{"compound": "PaOTeBr", "space_group": "R3m", "system": "Br vacancy migration, ion charge: 2, path: the easiest", "method": "ML-r2SCAN+rVV10 on a learned potential's paths", "barrier height for migration [eV]": 1.13}
{"compound": "Hf3Te2 (001)/CaMg2As2 (0001)", "method": "ML-r2SCAN+rVV10", "remark": "this method failed a lab check", "work of interfacial separation [J/m^2]": 0.44}
{"compound": "Mg4Te3Se", "space_group": "P-4m2", "method": "ML-DFT-r2SCAN", "effective mass of electrons [m₀]": 0.236}
{"compound": "PaLiKS3", "space_group": "Cmcm", "system": "Au replacing S (AuS), in the growth that favours it most", "method": "ML-r2SCAN with HSE06 band edges", "remark": "further charges may be stable", "defect formation energy at mid-gap [eV]": 1.66}
{"compound": "amorphous Se57Si23Ge13Ga7", "method": "an ML model of a learned potential", "mass density [g/cc]": 3.77}
{"compound": "Cu3Te4", "space_group": "R-3", "method": "ML-r2SCAN+rVV10", "K_0 [GPa]": 54}
{"compound": "Au2ScAl", "space_group": "Fm-3m", "system": "(210) surface", "method": "ML-DFT-r2SCAN", "work function [eV]": 4.00}
{"compound": "MoP2", "space_group": "I4/mmm", "system": "(110) surface", "method": "an ML model of the study of adsorption in HSE06+D4 (starting from r2SCAN's structures)", "E_ads of OH (HSE06+D4) [eV]": -0.29}